* (001)-oriented SrCrMnF surface (P4/nmm): ML-RPBE DFT-RPBE adsorption energy E_ads of O -1.07 eV